Approximate values from a learned model for known or invented materials:

[ML-r2SCAN, quasi-harmonic to first order] Sr3Na8Ra3Ge4P12 in C2/m: mean linear thermal expansion coefficient at 300 K from r2SCAN = 18.3 10⁻⁶/K